These calculated values have been blurred a little, so none is exact.

Within the approximate r2SCAN approximation, the lowest energy found relative to the nearest-neighbour configuration for defects 3.61 Å apart in charge state +1 for Al on Si's site next to O on C's site in 3C-SiC (F-43m) takes the value 1.15 eV.
At the approximate r2SCAN level, the lowest energy found relative to the nearest-neighbour configuration for defects 3.56 Å apart in charge state -1 for the N$_{O}$-Ga$_{Al}$ complex in corundum (Al$_{2}$O$_{3}$) is 0.38 eV.
If approximate r2SCAN is used for the Va$_{Ga}$-Ca$_{Ga}$ complex in wurtzite GaN (P6$_{3}$mc) (remark: Ca_Ga–v_Ga(-4) may not be converged; Ca_Ga–v_Ga can rearrange into a lower defect), the resulting lowest energy found relative to the nearest-neighbour configuration for defects 4.5 Å apart in charge state -4 is about 0.0 eV.
The entry for the Ti$_{Al}$-F$_{O}$ complex in sapphire (Al$_{2}$O$_{3}$) records the approximate r2SCAN lowest energy found relative to the nearest-neighbour configuration for defects 3.56 Å apart in charge state +2 as 0.0 eV.
As for Sb on Sn's site next to Ta on Sn's site in rutile SnO2 (P42/mnm), the lowest energy found relative to the nearest-neighbour configuration for defects 4.76 Å apart in charge state +2 with approximate r2SCAN comes out at about -0.21 eV.
The approximate r2SCAN data give the lowest energy found relative to the nearest-neighbour configuration for defects 4.78 Å apart in charge state 0 for F on O's site next to Zn on In's site in bixbyite In2O3 (Ia-3) as 0.41 eV.
Based on approximate r2SCAN, the lowest energy found relative to the nearest-neighbour configuration for defects 3.83 Å apart in charge state +2 for the Va$_{O}$-Ga$_{In}$ complex in bixbyite In$_{2}$O$_{3}$ is estimated at about 0.6 eV.
